Estimated by a model fitted to DFT

face-centered cubic Pd(111) on a hexagonal NbN(10-10) substrate / surrogate r²SCAN+rVV10 / W_sep: 2.76 J/m^2
pyrite CuS2(100) on a cubic Nb3Sn(100) substrate / surrogate r²SCAN+rVV10 / W_sep: 3.78 J/m^2
I4/mmm Pa(101) on R-3m SrCN2(01-12) / surrogate r²SCAN+rVV10 (remark: this method failed a lab check: work of separation) / W_sep: 1.17 J/m^2
hexagonal Nb3S4(10-10) on a cubic SnTe(100) substrate / surrogate r²SCAN+rVV10 (remark: this method failed a lab check: work of separation) / W_sep: 1.12 J/m^2